Q: What does ML-PBEsol give for AlZr4B7 in P-6m2, No. 187?
A: The intrinsic resistivity at 300 K is 12.4 uOhm cm.

Q: What does ML-r2SCAN give for Rh21Cr3Nd7CO7 in C2/m, No. 12?
A: The intrinsic resistivity at 300 K is 81 uOhm cm.